Properties predicted by machine learning for known or invented materials (not simulated directly).

Task: estimate the ML-DFT-r2SCAN result for UBC (space group Cmcm, No. 63).
Answer: incompressibility 193 GPa

Q: What does ML-r2SCAN+rVV10 give for Cmc21 strontium bismuth tantalate (100) with a P3121 beryllium fluoride (10-11) overlayer (remark: this method failed a lab check)?
A: The work of separation (WoS) is 1.3 J/m2.

Task: estimate the ML-DFT-r2SCAN result for Ir and Ag on each other's sites in SrYAg4Ir (space group P213) (charge: 0).
Answer: total energy change on exchanging the positions of two nearby atoms 0.6 eV

Task: estimate the ML-r2SCAN+rVV10 result for an isolated Ca impurity in C (space group P63/mmc, No. 194).
Answer: solution energy E_sol (elemental solute reference) 6.8 eV

Q: What does ML-r2SCAN+rVV10 give for Ca2SnS (space group R-3m, No. 166)?
A: The estimated energy band gap is 0.0 eV.

Task: estimate the ML-r2SCAN+rVV10 with HSE06 band edges result for Sm on Ti's site in Ti2Te3 (space group P63/m) (remark: further charges may be stable; 4f levels left out).
Answer: acceptor level (-1/0) above Ev 0.2 eV

Task: estimate the ML-r2SCAN+rVV10 result for PbZn5S6 (space group C2/m, No. 12) (remark: without LO-TO splitting).
Answer: highest Γ-point phonon frequency 346 cm-1

Q: What does ML-r2SCAN+rVV10 with HSE06 band edges give for copper(111) on top of tin dioxide (110) (rutile type)?
A: The n-type Schottky barrier is -0.1 eV.

Task: estimate the ML-DFT-r2SCAN result for GaTiN (space group P3m1, No. 156).
Answer: modulus of rigidity (G) 84 GPa

Q: What does ML-r2SCAN+rVV10 with HSE06 band edges give for an aluminum-for-thallium substitution in TlAcS2 (space group P4/mmm, No. 123) (growth conditions most conducive to defect formation) (remark: further charges may be stable)?
A: The formation energy with the Fermi level at midgap is 1.5 eV.

Q: What does ML-r2SCAN+rVV10 give for amorphous aluminum silicon oxynitride (Si/(Al+Si) = 0.13, N/(N+O) = 0.5) (remark: a learned potential made the glass)?
A: The ΔE_form is -2.2 eV/atom.

Q: What does ML-r2SCAN+rVV10 give for amorphous Na13Mg12Se75 (remark: a learned potential made the glass)?
A: The Young modulus is 19 GPa.

Task: estimate the ML-DFT-r2SCAN result for La2Ce4Si3Ge3 (space group P2/m, No. 10).
Answer: bare plasma frequency ωpl 1.5 eV

Task: estimate the ML-r2SCAN+rVV10 result for ML phosphorene supported on Ti2CCl2.
Answer: work of separation without relaxation 0.3 J/m2

Q: What does ML-r2SCAN+rVV10 give for CsRbPbCl4 (space group I4mm, No. 107)?
A: The me* is 0.5 m_0.

Q: What does ML-DFT-r2SCAN give for Ti2SnO2 (space group P1, No. 1)?
A: The estimated energy band gap is 0.0 eV.